Values estimated by a neural network for possibly hypothetical materials (not simulated directly):

- amorphous Mo36As24Te40: ML-r2SCAN meta-GGA (remark: a learned potential made the glass) static dielectric constant ε0 19.0